{"formula": "CuSrO", "sg": "P4/nmm, tetragonal", "case": "(201)-oriented surface", "xc": "ML-PBEsol", "surface energy γ [J/m²]": 0.62}
{"formula": "Zr₃GeBiMoRu₄", "sg": "I4̄m2, tetragonal", "case": "(100)-oriented surface", "xc": "ML-r2SCAN+rVV10", "surface energy γ [J/m²]": 2.03}
{"formula": "PbTeI₆", "sg": "P3̄1c, trigonal", "case": "(101̄1)-oriented surface", "xc": "ML-r2SCAN+D4", "surface energy γ [J/m²]": 0.15}
{"formula": "Ti₂ScO", "sg": "P6₃/mmc, hexagonal", "case": "(101̄0)-oriented surface", "xc": "ML-r2SCAN", "surface energy γ [J/m²]": 1.65}